Surrogate-model predictions

Task: estimate the surrogate HSE06 result for interstitial Be directly beside substitutional As on the C site in diamond.
Answer: binding energy for all-neutral constituents 0.92 eV

Task: estimate the ML-predicted HSE06 result for the O interstitial adjacent to the O interstitial in diamond-cubic Ge in Fd-3m.
Answer: reaction energy gain for O_i(0) + O_i(0) → O_i–O_i(0) 0.6 eV

Task: estimate the ML-estimated r2SCAN result for As hopping via vacancies in MgO in Fm-3m (rock-salt, on O's site, paired with a vacancy of O, charge -1).
Answer: energy barrier for diffusion (excluding formation) 4.78 eV

Task: estimate the ML-estimated HSE06 result for the nearest-neighbour configuration of one Fe atom in place of a host Ga atom and a single Si atom replacing Ga in monoclinic Ga2O3.
Answer: fixed-charge binding energy (q = +1) 0.02 eV

Q: What does ML-HSE06 give for the 1NN complex of substitutional Ti on the Si site with Mo at a site normally held by Si in zircon, ZrSiO4?
A: The E_B (neutral) is 0.2 eV.

Task: estimate the estimated HSE06 result for Nb substituting for Sn paired with an extra, interstitial Be atom in rutile SnO2 in P42/mnm (remark: shallow levels aren't counted).
Answer: position of the +3/+1 level above the VBM 2.74 eV

Q: What does estimated HSE06 give for one Na atom in an interstitial position with Na at an interstitial site as its nearest neighbour in 2H-AlN?
A: The binding energy (positive if they attract) (Na_i(-1) + Na_i(+1) → Na_i–Na_i(0)) is 1.32 eV.

Task: estimate the ML-estimated r2SCAN result for S migration by the interstitial mechanism in GeO2 in P42/mnm (rutile, charge 0).
Answer: rate-limiting migration barrier 0.91 eV

Task: estimate the estimated HSE06 result for molybdenum at a tungsten site next to a Ta_W substitution in bulk 2H-WSe2.
Answer: complex binding energy with E_F at the conduction band's bottom -0.16 eV

Task: estimate the surrogate r2SCAN result for vacancy-assisted I on N sites (with V_N) in the +3 charge state in Si3N4 in P63/m (β-phase).
Answer: migration barrier 4.85 eV

Q: What does ML-predicted HSE06 give for Ba in place of one Zr atom paired with Si on the Zr site in monoclinic ZrO2?
A: The binding energy (positive if they attract) (Ba_Zr(-2) + Si_Zr(0) → Ba_Zr–Si_Zr(-2)) is 1.19 eV.

Task: estimate the estimated HSE06 result for interstitial Cu immediately neighbouring B occupying one Al site in α-Al2O3 in R-3c.
Answer: defect-pair binding energy for B_Al(0) + Cu_i(+2) → B_Al–Cu_i(+2) 1.05 eV

Q: What does ML-estimated r2SCAN give for diffusing H interstitials [-1] in ZnTe (zinc-blende)?
A: The migration barrier is 0.86 eV.

Task: estimate the estimated HSE06 result for a single O atom replacing As in the first coordination shell of a single Li atom replacing Ga in zinc-blende GaAs.
Answer: defect-pair binding energy for Li_Ga(-2) + O_As(+1) → Li_Ga–O_As(-1) 1.72 eV

Task: estimate the ML-predicted HSE06 result for F at an O site paired with a N atom at an interstitial site in HfO2 in Pca21 (remark: shallow levels aren't counted).
Answer: position of the +3/+2 level above the VBM 1.75 eV

Task: estimate the estimated HSE06 result for F on N's site next to interstitial N in wurtzite GaN in P63mc.
Answer: binding energy with pair and constituents neutral 2.71 eV

Task: estimate the ML-estimated HSE06 result for a complex of P on the O site and Sn replacing a Zn atom in wurtzite ZnO.
Answer: binding energy of the pair in charge state +1 1.64 eV

Q: What does ML-predicted HSE06 give for Na at a site normally held by Sr next to W substituting for Ti in tetragonal SrTiO3 (remark: shallow levels aren't counted)?
A: The location of ε(0/-1) above the valence band edge is 3.37 eV.

Task: estimate the estimated r2SCAN result for vacancy-mediated Hf diffusion in TiC in Fm-3m (rock-salt, on Ti's site, paired with a vacancy of Ti).
Answer: migration barrier 5.43 eV

Q: What does ML-predicted HSE06 give for the Bi_Si-Cr_i complex in diamond cubic Si in Fd-3m?
A: The pair binding energy (Bi_Si(0) + Cr_i(+1) → Bi_Si–Cr_i(+1)) is 0.26 eV.

Q: What does ML-estimated HSE06 give for a complex of Te on the O site and a V_O vacancy in hafnon, HfSiO4 (remark: shallow levels aren't counted)?
A: The transition level above valence band (0/-2) is 5.98 eV.

Q: What does estimated HSE06 give for the Al_Hf-Ge_Hf complex in Hf0.5Zr0.5O2 in hafnia's polar orthorhombic form, with Hf and Zr in alternate (001) planes?
A: The binding energy in the neutral charge state is 0.41 eV.

Q: What does surrogate HSE06 give for Hf occupying one Ti site adjacent to a single Fe interstitial in anatase TiO2 in I41/amd?
A: The complex binding energy, Hf_Ti(0) + Fe_i(+2) → Hf_Ti–Fe_i(+2) is -0.02 eV.

Q: What does ML-estimated HSE06 give for the 1NN complex of a single Sb atom replacing C with substitutional Al on the Si site in 4H-SiC in P63mc?
A: The energy gain upon Al_Si(0) + Sb_C(+2) → Al_Si–Sb_C(+2) is 1.28 eV.

Q: What does estimated HSE06 give for the Ca_La-Na_La complex in rhombohedral LaAlO3?
A: The binding energy (attraction positive) for Ca_La(0) + Na_La(0) → Ca_La–Na_La(0) is 0.69 eV.

Task: estimate the ML-estimated HSE06 result for Ge substituting for Mo as a nearest neighbour of W substituting for Mo in 2H-MoS2 in P63/mmc (remark: shallow levels aren't counted).
Answer: transition level above valence band (0/-1) 0.23 eV

Q: What does ML-estimated HSE06 give for P on O's site next to interstitial N in bixbyite In2O3?
A: The charge-conserving binding energy for P_O(+1) + N_i(+1) → P_O–N_i(+2) is 1.82 eV.

Task: estimate the ML-predicted HSE06 result for mobile interstitial As, q = -1 in garnet Y3Al5O12.
Answer: kinetic barrier to long-range diffusion 0.96 eV

Q: What does ML-predicted r2SCAN give for Pd migration by the interstitial mechanism in CaF2 in Fm-3m (fluorite-type, charge +2)?
A: The migration enthalpy is 2.1 eV.

Task: estimate the ML-estimated HSE06 result for Al on Si's site next to Na on Si's site in α-quartz SiO2.
Answer: charge-conserving binding energy for Al_Si(0) + Na_Si(+2) → Al_Si–Na_Si(+2) 1.86 eV

Q: What does ML-predicted HSE06 give for Li on Ga's site next to Sc on Ga's site in zinc-blende GaP?
A: The energy lowering upon pairing, Li_Ga(-1) + Sc_Ga(0) → Li_Ga–Sc_Ga(-1) is 0.08 eV.

Q: What does ML-estimated r2SCAN give for the Ru_Ni-V_Ni pair in Ni (fcc)?
A: The migration barrier is 1.45 eV.